Learned estimates of DFT results for possibly hypothetical materials:

Q: What does ML-r2SCAN meta-GGA give for Ni3Rh3Se8 (space group R-3m)?
A: The bulk modulus B is 96 GPa.

Q: What does ML-r2SCAN meta-GGA give for AgSbRh6O12 (space group P3121)?
A: The bulk modulus B is 178 GPa.